## amorphous La₀.₇Tm₀.₃O₁.₀₉N₀.₂₇/GaN insulator-semiconductor interface
ML-r²SCAN with hybrid band edges results
remark: a learned potential made the glass; this method failed a lab check; 4f levels left out
electron barrier: 1.0 eV

## SrPt₃O₈ (space group R-3m)
ML-r²SCAN+rVV10 results
estimated band gap: 0.0 eV